A fitted model's guesses (not simulated directly)

With ML-r2SCAN with hybrid band edges, we obtain for the amorphous CaxSn1−xO (x = 0.9)/Ga2AsSb insulator-semiconductor interface (remark: a learned potential made the glass; this method failed a lab check) an electron barrier of 1.51 eV.
With ML-r2SCAN, we obtain for PtGa2/α-Ga2O3(11-20) an interface energy of 1.18 J/m².
With ML-r2SCAN+U, we obtain for Ho2Pt2O7 (Fd-3m) a hole mass of 1.81 m_e.
Calculations on the (111) tetragonal ZrSc2Mn6Si6 surface (I4/mmm, No. 139) with an ML model of the study of adsorption in HSE06 (starting from r2SCAN's structures) yield an adsorption energy of H2O by HSE06 of -0.97 eV.
With an ML model of a dielectric-dependent hybrid with spin–orbit coupling, we obtain for β-AlIn0.25Ga0.75O3/β-Al1.5In0.5O3 on β-Al0.5Ga1.5O3(010) (remark: this method failed a lab check) an electron barrier from the first layer into the second of 0.17 eV.
With ML-r2SCAN+rVV10, we obtain for a Mg2Ge(111)/SrHCl(001) stack (remark: this method failed a lab check) a work of separation of 0.34 J/m².
With ML-r2SCAN+rVV10 with HSE06 band edges, we obtain for the LiBr(100)/CuGaSe2(101) heterointerface a valence offset (film less substrate) of -2.10 eV.
Calculations on La in Ir at 600 K with ML-r2SCAN yield a free energy of segregation to grain boundaries of -2.20 eV.
Calculations on Hf/AlN(10-10) with ML-r2SCAN with HSE06 band edges (remark: this method failed a lab check) yield an electron barrier of 2.48 eV.
With ML-r2SCAN, we obtain for the (101) orthorhombic ScHf2N surface (Immm, No. 71) a work function of 3.50 eV.
With ML-r2SCAN+rVV10, we obtain for glassy In–Ga–Si–Te (9 at.% In, 4 at.% Ga, 77 at.% Si and 10 at.% Te) (remark: a learned potential made the glass) a Young's modulus of 79 GPa.
Calculations on the dilute limit of Au doping in hexagonal Hf (P63/mmc, No. 194) with ML-r2SCAN yield a heat of solution from its element of -0.46 eV.
With ML-r2SCAN, we obtain for the (411) surface of LiTb16P15 (Im-3m) a work function of 3.40 eV.
Calculations on Sb(0001)/BAs(110) with ML-r2SCAN+rVV10 (remark: this method failed a lab check) yield a work of separation of 0.51 J/m².
With ML-HSE06 on a learned potential's paths, we obtain for oxygen vacancy (v_O) diffusion in tetragonal Ba8PbTi7O24 (I4mm, No. 107) (ion charge: -2, path: the easiest) a migration barrier of 0.68 eV.
With ML-r2SCAN, we obtain for the (011) surface of GaNb3O9 (P21) (from the bulk band edges) an ionization energy of 8.36 eV.